Rough figures, taken from calculations and perturbed at random

Compound & System & Method & Trap level E$_t$ − E$_v$ (+2/+1) [eV] \\
\hline
4H-silicon carbide & interstitial C (C$_{\mathrm{i}}$) & approximate hybrid DFT (HSE06) & 1.08 \\